Surrogate-model predictions for known or invented materials (not first-principles results):

ML-r2SCAN gives the (010) surface of VSn2IrRh2Se3 (Cc) (from the bulk band edges) an ionization potential of 4.98 eV.
ML-r2SCAN predicts that the (20-1) face of monoclinic InAlO3 (indium aluminum oxide) (C2/m, #12) (from the bulk band edges) has an ionization potential of 7.60 eV.
ML-r2SCAN predicts that the (0001) face of rhombohedral AgGaCl6 (silver gallium chloride) (R-3, #148) (from the bulk band edges) has an ionization potential of 8.02 eV.
ML-r2SCAN gives the (110) surface of Mg2Ge2NP3 (P-1) (from the bulk band edges) an ionization potential of 5.23 eV.
ML-HSE06 predicts that the (211) face of tetragonal Na2MnGe2Se6 (I4/mcm, #140) (from the bulk band edges) has an ionization potential of 6.01 eV.
ML-r2SCAN gives the (100) face of monoclinic ZnAlON (P21/c, #14) (from the bulk band edges) an ionization potential of 5.75 eV.
ML-r2SCAN gives the (111) surface of Zn7NbSi2N9 (P21/m) (from the bulk band edges) an ionization potential of 4.97 eV.
ML-r2SCAN+rVV10 gives the (100) face of orthorhombic RbPdPaS3 (rubidium palladium protactinium sulfide) (Cmcm, #63) (from the bulk band edges) an ionization potential of 3.70 eV.
ML-r2SCAN gives the (001) face of orthorhombic Sr3Y2N4 (strontium yttrium nitride) (Pnna, #52) (from the bulk band edges) an ionization potential of 2.22 eV.
ML-r2SCAN+rVV10 predicts that the (010) face of monoclinic RbZnScTe3 (rubidium zinc scandium telluride) (Cm, #8) (from the bulk band edges) has an ionization potential of 4.47 eV.
ML-HSE06 gives the (10-11) face of trigonal SrZn2F6 (strontium zinc fluoride) (P-31m, #162) (from the bulk band edges) an ionization potential of 9.48 eV.
ML-HSE06 predicts that the (11-20) surface of Ba4OBr6 (P63mc) (from the bulk band edges) has an ionization potential of 6.88 eV.
ML-r2SCAN+U gives the (10-17) face of rhombohedral CsCrO2 (cesium chromium oxide) (R-3m, #166) (from the bulk band edges) an ionization potential of 2.37 eV.
ML-r2SCAN+U predicts that the (10-1) face of monoclinic RbLiPuO3 (rubidium lithium plutonium oxide) (P21/m, #11) (from the bulk band edges) has an ionization potential of 3.03 eV.
ML-r2SCAN predicts that the (103) face of monoclinic Al2Si3Ge3N10 (P21/m, #11) (from the bulk band edges) has an ionization potential of 6.07 eV.
ML-HSE06 predicts that the (001) surface of Sn7H3AgN2O6 (P21/c) (from the bulk band edges) has an ionization potential of 5.29 eV.